ML estimates for materials that may not exist (not first-principles results).

Zr₇As₄ (space group C2/m) | ML-r²SCAN | K_0 131 GPa
K₄Ag₆O₅ (space group P-62c) | ML-r2SCAN+U | K_0 40.5 GPa
MnTc₂O₆ (space group P-31m) | ML-r²SCAN | K_0 154 GPa
Na₂MgNi₃O₈ (space group P4₃32) | ML-r²SCAN | K_0 124 GPa
SrBeNH (space group R-3m) | ML-rev-vdW-DF2 | K_0 81 GPa
MgAl₂ZrN₄ (space group Pc) | ML-r²SCAN | K_0 167 GPa
La₂BiAs (space group R-3m) | ML-r2SCAN+rVV10 | K_0 61 GPa
LaNiIr (space group P-6m2) | ML-r²SCAN | K_0 126 GPa